Learned estimates of DFT results for possibly hypothetical materials

- CsK2Ca2Cl7 (space group I4/mmm): ML-r²SCAN+rVV10 shifted to the HSE06 gap long-wavelength Δn 0.004
- tetragonal Gd2ZnTi3O10 (space group #119): ML-HSE06 R (below Eg) 0.13
- monoclinic La4NiGe (space group #15): ML-r2SCAN rms Fermi velocity ⟨v_F²⟩^(1/2) 2.4 ×10⁵ m/s
- GaAs/SiGe (Ge content 87.5%) heterostructure, pseudomorphic on GaAs(001): ML-HSE06 with spin–orbit coupling predicted bandgap of GaAs 1.3 eV